* CoPt6Cu (P4/mmm): ML-r²SCAN atomic volume 14 Å³/atom